Surrogate-model predictions for materials that may not exist (not simulated directly).

platinum manganese (001)/platinum digermanide (101) interface | ML-r²SCAN+rVV10 (remark: this method failed a lab check) | work of separation 3.18 J/m²
lead zirconate (001)/xenon difluoride (101) interface | ML-r²SCAN+rVV10 (remark: this method failed a lab check) | work of separation 0.77 J/m²
R-3m PtCoO2(0001) on P63/mmc MoS2(0001) | ML-r²SCAN+rVV10 (remark: this method failed a lab check) | work of separation 2.38 J/m²
AuZn(100)/Th2N2Te(103) interface | ML-r²SCAN+rVV10 (remark: this method failed a lab check) | work of separation 1.44 J/m²
pentamolybdenum trisilicide (100)/Ti2Se(100) interface | ML-r²SCAN+rVV10 (remark: this method failed a lab check) | work of separation 3.42 J/m²
actinium chloride (10-11)/niobium diantimonide (20-1) interface | ML-r²SCAN+rVV10 (remark: this method failed a lab check) | work of separation 0.37 J/m²
tungsten diphosphide (010)/SrNb4O6(001) interface | ML-r²SCAN+rVV10 (remark: this method failed a lab check) | work of separation 1.19 J/m²
sodium azide (01-12)/zirconium trisulfide (001) interface | ML-r²SCAN+rVV10 (remark: this method failed a lab check) | work of separation 0.22 J/m²
Fm-3m TiC(100) on Pm-3m LuMg(111) | ML-r²SCAN+rVV10 (remark: this method failed a lab check) | work of separation 2.56 J/m²
potassium magnesium fluoride (110)/zirconium triselenide (001) interface | ML-r²SCAN+rVV10 (remark: this method failed a lab check) | work of separation 0.26 J/m²
rubidium sulfide (111)/Ba5Nb4O15(0001) interface | ML-r²SCAN+rVV10 (remark: this method failed a lab check) | work of separation 0.64 J/m²
P63/mmc NbSe2(0001) on F-43m ZnS(110) | ML-r²SCAN+rVV10 (remark: this method failed a lab check) | work of separation 0.27 J/m²